Values estimated by a neural network for real and hypothetical materials (not calculations):

ML-r²SCAN+rVV10 predicts that FeMnTeSe (space group R3m, no. 160) (for T = 300 K) has a lattice thermal conductivity without isotope scattering of 5 W/(m·K).
ML-r2SCAN meta-GGA predicts that Zn3In2Te6 (space group R3, no. 146) has a κL (avg., isotopically pure, 300 K, r2SCAN-BTE) of 3 W/(m·K).
ML-r²SCAN+rVV10 predicts that CuTaW3Se2S6 (space group P-1, no. 2) has a κL (avg., isotopically pure, 300 K, r2SCAN-BTE) of 15 W/(m·K).
ML-r²SCAN+rVV10 gives RaSr4Se5 (space group Pna21, no. 33) (for T = 300 K) a lattice thermal conductivity without isotope scattering of 3.0 W/(m·K).